Surrogate-model predictions for materials that may not exist (not calculations).

formula, space group, method, shear modulus [GPa]
Ca4Po2O, Fdd2, ML-r2SCAN+rVV10, 19.6